Machine-learning estimates, not calculations

compound  theory  remark  ideal work of separation [J m⁻²]
rhombohedral CaCN₂ (011̄2)/cubic FeS₂ (100) interface  ML-estimated r²SCAN+rVV10  -  0.54
monoclinic ZrSe₃ (001)/cubic Li₃Sb (110) interface  ML-estimated r²SCAN+rVV10  -  0.64
Zr (0001) bonded to TaC (110)  ML-estimated r²SCAN+rVV10  this method has passed no lab check, and failed one on pairs that react  5.36
cubic Rb₂S (110)/cubic AgCl (100) interface  ML-estimated r²SCAN+rVV10  -  0.77
C40 NbGe₂ (101̄0)/orthorhombic NiSi (011) interface  ML-estimated r²SCAN+rVV10  -  3.27
orthorhombic Ba₃P₄ (010)/tetragonal CuGaS₂ (101) interface  ML-estimated r²SCAN+rVV10  -  0.94
R-3m Sb(0001) on P63/mmc TaS2(0001)  ML-estimated r²SCAN+rVV10  -  0.44
Imma BaAg2(121) on Cmcm NiB(010)  ML-estimated r²SCAN+rVV10  -  1.96
Pnma Pt2Ge3(100) on Pnma HfSi(001)  ML-estimated r²SCAN+rVV10  -  2.98
Os (0001) bonded to Al-terminated Ti₃AlC₂ (0001)  ML-estimated r²SCAN+rVV10  this method has passed no lab check, and failed one on pairs that react  4.44
hexagonal ZrNi₃ (101̄0)/orthorhombic PdGe (101) interface  ML-estimated r²SCAN+rVV10  -  3.35
orthorhombic NiGe (101)/hexagonal Sc₅Si₃ (0001) interface  ML-estimated r²SCAN+rVV10  -  3.05
orthorhombic V₃B₄ (110)/β′-TaRu (111) interface  ML-estimated r²SCAN+rVV10  -  4.64
Pm-3m Na3OCl(110) on P42/nmc HfO2(100)  ML-estimated r²SCAN+rVV10  -  1.64
B2 TiTc (110)/fcc Pt (100) interface  ML-estimated r²SCAN+rVV10  -  5.74
CsCl-type LiTl (100)/hexagonal Ta₃AlC₂ (0001) interface  ML-estimated r²SCAN+rVV10  -  2.41
hexagonal Hf₅Si₃ (0001)/hexagonal Li₃As (0001) interface  ML-estimated r²SCAN+rVV10  this method failed a lab check: work of separation  2.2
Im-3m Mo(100) on I4/mmm HfH2(101)  ML-estimated r²SCAN+rVV10  -  3.58
tetragonal Cr₅B₃ (101)/orthorhombic SrSnO₃ (001) interface  ML-estimated r²SCAN+rVV10  this method failed a lab check: work of separation  2.98
I4/mmm KAgO(101) on P-31m SrSb2O6(10-11)  ML-estimated r²SCAN+rVV10  -  0.89
spinel MgSc₂S₄ (110)/rhombohedral RbDyO₂ (101̄4) interface  ML-estimated r²SCAN+rVV10  -  0.83
Heusler Co₂MnSn (110)/orthorhombic PtGe₂ (101) interface  ML-estimated r²SCAN+rVV10  -  2.81
Nb (110) bonded to LiTaO₃ (112̄0)  ML-estimated r²SCAN+rVV10  this method failed a lab check: a work of adhesion's change between two substrates  2.32
hexagonal Nb₄AlC₃ (0001)/hexagonal PtSn (101̄0) interface  ML-estimated r²SCAN+rVV10  -  3.05